Calculated results with some random noise added

formula; space group; case; functional; remark; result
ordered Hf0.5Zr0.5O2; Pc, no. 7; Mg(Hf)–W(Hf) pair, atomically ordered alloy; approximate hybrid DFT (HSE06); -; transition level above valence band (+1/0) 0.68 eV
InP; -; N(P)–H(i) pair; approximate hybrid DFT (HSE06); at or just beyond a band edge in HSE06; transition level above valence band (0/-1) 1.84 eV
4H-SiC; -; C(i)–C(i) pair; approximate hybrid DFT (HSE06); -; binding energy (positive if they attract) (Fermi level at the valence band's top) 0.84 eV
alpha-Al2O3; R-3c; vacancy of Al next to a vacancy of O; approximate hybrid DFT (HSE06); v_Al can rearrange into a lower defect; binding energy (positive if they attract) (v_Al(-2) + v_O(+2) → v_Al–v_O(0)) 3.05 eV
monoclinic ZrO2; P21/c; N on O's site next to Si on Zr's site; approximate hybrid DFT (HSE06); some electrons of Si_Zr(-2) may be the host's own; binding energy (positive if they attract) (Fermi level at the conduction band's bottom) -0.25 eV
diamond cubic Si; Fd-3m; As on Si's site next to interstitial C; approximate hybrid DFT (HSE06); -; binding energy (positive if they attract) (Fermi level at the valence band's top) -0.43 eV
ZrSiO4; I41/amd, no. 141; carbon interstitial migration, zircon-type, doubly negative; approximate DFT (r2SCAN); -; migration barrier (along [1 0 0]) 1.43 eV
AlN; -; Mg(Al)–V(Al) pair; approximate hybrid DFT (HSE06); "Mg_Al–v_Al(-4) may not be converged; Mg_Al–v_Al can rearrange into a lower defect; v_Al can rearrange into a lower defect"; binding energy (positive if they attract) (Mg_Al(-1) + v_Al(-3) → Mg_Al–v_Al(-4)) -1.64 eV